Estimates, from a fitted model

Columns: ML-estimated polycrystalline Young's modulus [gigapascals]; ML-estimated enthalpy of formation ΔH_f [eV/atom]; ML-estimated thermal conductivity λ [W/(m K)]; ML-estimated fusion temperature [kelvins]; ML-estimated polycrystalline bulk modulus [GPa]
Ta$_{0.72}$V$_{0.28}$C: 503 -0.68 26.5 3432 325
LaSn$_2$: 78 -0.72 11.8 1461 55
Sm$_{0.95}$Pr$_{0.05}$FePO: 150 -2.09 3.63 1874 111
Nb$_{0.5}$S$_{2.5}$: 31 -0.62 3.04 784 18.2
V$_{2.15}$Mo$_{0.85}$Si: 320 -0.49 16.1 2259 215
cubic Ti$_{0.47}$V$_{0.53}$C (space group Fm$\bar{3}$m): 480 -0.76 31.1 2984 261
Ca$_5$Dy$_5$Al$_{12}$Si$_6$Ni$_4$: 140 -0.64 19.7 1538 81
Zr2Al0.5Pb0.5C: 210 -0.80 23.7 2282 133
HoO$_2$: 200 -3.39 5.2 2451 178
TbCoMg: 68 -0.17 8.8 1008 54
AuGe: 78 -0.01 37.7 680 95
Ba0.92Ni4Sb8.1Sn3.9: 110 -0.32 14.5 1077 80
Fe$_4$C: 180 0.05 13.5 1394 170
Zr$_{0.95}$Y$_{0.05}$O$_{1.926}$: 220 -3.81 4.67 2574 185
Ba$_2$CaCoGe$_2$: 49 -0.59 1.06 1248 36.2
Nb$_{1.7}$Ni$_{11.3}$: 240 -0.19 35.8 1613 205
Zr2Mo3: 160 -0.10 37.4 2207 183
Hf$_3$C$_2$: 280 -0.99 33.3 3328 193
triclinic Ge$_{11}$H$_8$ (space group P$\bar{1}$): 44 0.11 5.2 491 23.1
Ta0.22Ti0.54V0.24C0.25N0.75: 420 -1.37 16.2 2647 298
tetragonal Y$_2$CoGe$_2$ (space group P4/mbm): 150 -0.81 2.59 1766 95
As12CePd4: 120 -0.43 3.59 1148 102
Ge$_{0.95}$Ti$_{0.05}$O$_2$: 140 -1.99 13.1 1379 96
HoNAl$_2$: 180 -1.00 26.5 1808 111
WO$_{2.27}$F$_{0.73}$: 160 -2.27 16.0 1371 106
Mg0.7Fe0.3Ti2O5 (space group Cmcm): 190 -3.13 3.16 1792 168
Nb$_{4.3}$Co$_{8.7}$: 290 -0.17 17.7 1764 227